# Values estimated by a neural network (not calculations)

| Formula | Space group | System | Functional | Remark | (+1/0) thermodynamic transition level above the valence band edge [eV] |
|---|---|---|---|---|---|
| InAs | P6_3mc, #186 | In(i) | ML-hybrid DFT (HSE06) | further charges may be stable | 0.44 |
| trirutile MgTa2O6 | - | Al(Mg) | ML-r2SCAN with HSE06 band edges | further charges may be stable | 3.87 |
| Ba2MgBi2 | Cmc21 | Sb on Ba's site | ML-hybrid DFT (HSE06) | further charges may be stable | 0.80 |
| BaMg2Al2N4 | P4/m, #83 | V(N) | ML-DD-RSH-CAM | further charges may be stable | 3.61 |
| Be2PO3N | P2_1/m, #11 | V(Be) | ML-r2SCAN with HSE06 band edges | further charges may be stable | 0.79 |
| AgZn2GaO4 | I-42m, #121 | Al(Zn) | ML-hybrid DFT (HSE06) | further charges may be stable | 1.60 |
| BaV2TeO8 | P2_1/c, #14 | Mo(V) | ML-hybrid DFT (HSE06) | further charges may be stable | 2.36 |
| Mg2In6HgTe12 | I-4 | Te on In's site | ML-hybrid DFT (HSE06) | further charges may be stable | 0.69 |
| ZrO2 | P4_2/nmc, #137 | V(Zr) | ML-hybrid DFT (HSE06) | further charges may be stable | 1.62 |
| BaZnAsF | P4/nmm, #129 | Cr(Zn) | ML-r2SCAN with HSE06 band edges | further charges may be stable | 0.38 |
| Cs3IO5 | Cmcm, #63 | N(O) | ML-r2SCAN with HSE06 band edges | further charges may be stable | 1.37 |
| WMoSe2S2 | P-6m2, #187 | N(S) | ML-r2SCAN+rVV10 with HSE06 band edges | further charges may be stable | 0.01 |